Predictions of a model fitted to DFT for real and hypothetical materials (not calculations).

SrSi2B2O8 (P-1) by ML-r²SCAN → minimum lattice contribution to the thermal conductivity 2.16 W/(m·K)
PbSc5Se6 (C2/m) by ML-r²SCAN (remark: probably metallic, and in good metals electrons carry most of the heat) → minimum lattice contribution to the thermal conductivity 0.705 W/(m·K)
Y2Au3Al (Fmmm) by ML-r²SCAN (remark: probably metallic, and in good metals electrons carry most of the heat) → minimum lattice contribution to the thermal conductivity 0.528 W/(m·K)
Re6AuGaN2 (P2/c) by ML-r²SCAN (remark: probably metallic, and in good metals electrons carry most of the heat) → minimum lattice contribution to the thermal conductivity 1.02 W/(m·K)
Y2ZnSc2 (C2/m) by ML-r²SCAN (remark: probably metallic, and in good metals electrons carry most of the heat) → minimum lattice contribution to the thermal conductivity 0.624 W/(m·K)
Cu2PdF8 (Fmm2) by ML-r2SCAN+U → minimum lattice contribution to the thermal conductivity 0.94 W/(m·K)
Hf5Sn2C3 (R-3m) by ML-r²SCAN (remark: probably metallic, and in good metals electrons carry most of the heat) → minimum lattice contribution to the thermal conductivity 0.97 W/(m·K)
PtTi2O (R3) by ML-r²SCAN (remark: probably metallic, and in good metals electrons carry most of the heat) → minimum lattice contribution to the thermal conductivity 1.12 W/(m·K)